melt-quenched amorphous (In2O3)0.292(HfO2)0.394(Ga2O3)0.168(SnO2)0.146 by ML-r2SCAN (remark: a learned potential made the glass) → static dielectric constant 15.8
melt-quenched amorphous Pb14Se86 by ML-r2SCAN+rVV10 (remark: a learned potential made the glass) → density 4.93 g/cm³
RuGa on N-terminated diamond(001) by ML-r2SCAN → interface energy 3.38 J/m²
YZr10Mn4FeO27 (Pna21) by ML-r2SCAN+U → shear modulus 73 GPa
NiAl(110) on top of scheelite-structured SrMoO4(001) by ML-r2SCAN+rVV10 (remark: this method failed a lab check) → work of separation 0.65 J/m²
melt-quenched amorphous B43N57 (3.463 g/cm3) by ML-r2SCAN+rVV10 (remark: a learned potential made the glass) → formation energy -0.79 eV/atom
Y2RhPd3 (R-3m), (10-11) face by ML-r2SCAN → surface energy 1.56 J/m²
Ca0.5Pb0.5Zr0.75Sn0.25O3/KTaO3 on Ba0.5Ca0.5Zr0.25Hf0.75O3(001) by an ML model of a dielectric-dependent hybrid + SOC (remark: this method failed a lab check) → electron barrier from the first layer into the second -1.63 eV